Estimates for ideal, clean interfaces

Calculations on P4/mcc TaTe4(100) on Fm-3m Au(110) with estimated r2SCAN+rVV10 yield a work of separation of 1.02 J/m².
With estimated r2SCAN+rVV10, we obtain for Fm-3m Rb2S(110) on P-43m Cu3TaSe4(100) a work of separation of 0.91 J/m².